Surrogate-model predictions

{"compound": "polar orthorhombic HfO2", "system": "Sn_Hf-V_O pair", "method": "surrogate HSE06", "charge-conserving binding energy for Sn_Hf(0) + v_O(+2) → Sn_Hf–v_O(+2) [eV]": 0.51}
{"compound": "α-Al2O3", "system": "complex of a La_Al substitution and Li on the Al site", "method": "estimated HSE06", "energy lowering upon pairing, La_Al(0) + Li_Al(0) → La_Al–Li_Al(0) [eV]": 1.46}
{"compound": "silicon", "system": "S-on-Si substitution immediately neighbouring interstitial Fe", "method": "ML-estimated HSE06", "binding energy (positive if they attract) (S_Si(0) + Fe_i(0) → S_Si–Fe_i(0)) [eV]": 0.96}
{"compound": "fluorite CaF2", "system": "Al on the Ca sublattice with the Al-on-Ca substitution as its nearest neighbour", "method": "surrogate HSE06", "pair binding energy at total charge +2 [eV]": 0.06}
{"compound": "c-In2O3", "system": "Li on In's site next to Sn on In's site", "method": "estimated HSE06", "charge-neutral pair binding energy [eV]": 2.17}
{"compound": "β-Ga2O3", "system": "In on Ga's site next to Mn on Ga's site", "method": "ML-estimated HSE06", "stabilization energy of the pair in In_Ga(0) + Mn_Ga(+1) → In_Ga–Mn_Ga(+1) [eV]": 0.03}
{"compound": "wurtzite AlN", "system": "Sc_Al-Fe_i complex", "method": "estimated HSE06", "binding energy of the complex formed via Sc_Al(0) + Fe_i(+2) → Sc_Al–Fe_i(+2) [eV]": 0.27}
{"compound": "ceria (CeO2)", "space_group": "Fm-3m", "system": "interstitial Na atom as a nearest neighbour of substitutional C on the Ce site", "method": "ML-predicted HSE06", "pair binding energy at total charge +4 [eV]": 0.47}
{"compound": "monoclinic ZrO2", "space_group": "P21/c", "system": "complex of a single Cu atom replacing Zr and interstitial Fe at nearest-neighbour separation", "method": "ML-HSE06", "binding energy (positive if they attract) (Cu_Zr(-2) + Fe_i(+2) → Cu_Zr–Fe_i(0)) [eV]": 2.27}
{"compound": "In0.5Ga0.5As, with In and Ga in alternate (001) planes (the real alloy is mostly random)", "system": "nearest-neighbor pair of an extra, interstitial H atom and F at an As site", "method": "ML-predicted HSE06", "binding energy (Fermi level at mid-gap) [eV]": 0.72}
{"compound": "zinc-blende SiC", "system": "nearest-neighbor pair of Zn substituting for Si and Ti replacing a Si atom", "method": "ML-HSE06", "complex binding energy with E_F at the conduction band's bottom [eV]": 0.12}
{"compound": "zinc-blende AlAs", "space_group": "F-43m", "system": "F_As-O_i pair", "method": "surrogate HSE06", "binding energy of the complex formed via F_As(-2) + O_i(0) → F_As–O_i(-2) [eV]": 0.91}
{"compound": "rutile GeO2", "system": "complex of tungsten at a germanium site and a cobalt atom at an interstitial site", "method": "ML-estimated HSE06", "neutral binding energy [eV]": 0.71}
{"compound": "zinc-blende InP", "space_group": "F-43m", "system": "Li occupying one In site adjacent to a single Cl interstitial", "method": "ML-predicted HSE06", "pair binding energy at total charge 0 [eV]": 1.4}
{"compound": "α-quartz SiO2", "system": "complex of a Ge_Si substitution and an iron atom at an interstitial site", "method": "estimated HSE06", "neutral complex dissociation energy [eV]": 0.49}
{"compound": "litharge-type SnO", "system": "first-neighbour pair formed by the O interstitial and the Li_i defect", "method": "estimated HSE06", "binding energy associated with Li_i(+1) + O_i(-2) → Li_i–O_i(-1) [eV]": 0.87}
{"compound": "bulk hexagonal BN", "system": "complex of beryllium at a boron site and an extra, interstitial lithium atom", "method": "estimated HSE06", "charge-conserving binding energy for Be_B(-1) + Li_i(+1) → Be_B–Li_i(0) [eV]": 1.67}
{"compound": "B4 ZnO", "system": "N on O's site next to interstitial Ni", "method": "surrogate HSE06", "binding energy evaluated at mid-gap [eV]": 1.23}
{"compound": "diamond-cubic Ge", "system": "Te_Ge-O_i pair", "method": "ML-predicted HSE06", "binding energy of the neutral pair [eV]": 0.11}
{"compound": "anatase TiO2", "space_group": "I41/amd", "system": "Al_Ti-Ge_Ti complex", "method": "ML-predicted HSE06", "fixed-charge binding energy for Al_Ti(0) + Ge_Ti(0) → Al_Ti–Ge_Ti(0) [eV]": 0.12}
{"compound": "2H-MoS2", "space_group": "P63/mmc", "system": "strontium in place of one molybdenum atom paired with a Te_S substitution", "method": "estimated HSE06", "defect-pair binding energy for Sr_Mo(0) + Te_S(0) + h⁺ → Sr_Mo–Te_S(+1) [eV]": 0.66}
{"compound": "wurtzite BeO", "system": "N-on-O substitution paired with interstitial Na at nearest-neighbour distance", "method": "surrogate HSE06", "binding energy (positive if they attract) (N_O(0) + Na_i(+1) → N_O–Na_i(+1)) [eV]": 0.19}
{"compound": "zinc-blende ZnTe", "system": "Li_i defect adjacent to the Cu interstitial", "method": "estimated HSE06", "binding energy (positive if they attract) (Cu_i(-1) + Li_i(+1) → Cu_i–Li_i(0)) [eV]": 0.65}
{"compound": "zinc-blende GaP", "system": "Zn-on-Ga substitution immediately neighbouring Ti occupying one Ga site", "method": "surrogate HSE06", "neutral-state association energy [eV]": 1.41}